Rough figures, taken from calculations and perturbed at random.

Approximate HSE06 puts the binding energy Eb (positive = bound) for n-type limit, EF = Ec for the Liᵢ–In_Si pair in elemental silicon at about 0.23 eV.
The p-type Schottky barrier height obtained with approximate r2SCAN+rVV10 with HSE06 band edges for TbZn(110) on top of Bi₂Se₃(0001) (remark: this method failed a lab check: a barrier's change between two metals on one substrate; 4f levels left out) is 2.05 eV.
Within approximate r²SCAN, the binding energy Eb (positive = bound) for La_Hf′ + V_O•• → (La_Hf–V_O)• for La on Hf's site next to a vacancy of O in HfZrO4 (Pc, an ordered alloy) comes to about 1.06 eV.
For the conduction-band edge of the second layer above that of the first layer of the Mg₀.₇₅Zn₀.₂₅Se/Cd₀.₆₂₅Hg₀.₃₇₅S heterojunction, (110) orientation, at the in-plane lattice constant of InP, approximate HSE06 + spin-orbit coupling yields about -1.50 eV.
Estimated Em (3D, upper bound) for Sn hopping between interstitial positions in monoclinic zirconium oxide (P2₁/c, net charge +4) (approximate r²SCAN): about 2.60 eV.
The entry for P63/mmc WSe2(0001) on Pca21 Bi2MoO6(100) records the approximate r2SCAN+rVV10 with HSE06 band edges conduction-band edge of the film above that of the substrate as about 1.1 eV.
For the diffusion activation energy Q of vacancy-assisted diffusion of substitutional Sn on Al sites in aluminium, approximate r²SCAN yields about 1.68 eV.
Going by approximate HSE06, the metastable (-2/-1) level relative to the valence band maximum for B on Si's site next to a vacancy of N in Si2N2O (Cmc21) (remark: B_Si–v_N can rearrange into a lower defect) should be 5.71 eV.
Method: approximate r²SCAN; property: Em (3D, upper bound); structure: Co hopping between interstitial positions in rutile titania (P4₂/mnm, triply positive) (remark: 1 of the search's elastic bands or relaxations gave no result, which could hide a lower path; The test that the top is a first-order saddle didn't settle; At the highest saddle the closed shell isn't the lowest electronic state; If the spin changes on the way, to 2 unpaired electrons, the barrier in r2SCAN could be as low as 1.09 eV; If the spin changes on the way, to 2 unpaired electrons, the barrier in HSE06 could be as low as 0.88 eV; If the spin changes on the way, to 4 unpaired electrons, the barrier in r2SCAN in the smaller cell could be as low as 1.37 eV); value: about 2.2 eV.
System: interstitial N next to interstitial N in monoclinic HfO2 (P21/c) (remark: N_i can rearrange into a lower defect); functional: approximate PBE0; binding energy Eb (positive = bound) for Nᵢ•• + Nᵢ•• → (Nᵢ–Nᵢ)••••: 0.32 eV.
We report the approximate PBE0 binding energy Eb (positive = bound) for Sn_Hf× + W_Hf• → (Sn_Hf–W_Hf)• for the W_Hf–Sn_Hf pair in monoclinic hafnium dioxide as -0.3 eV.
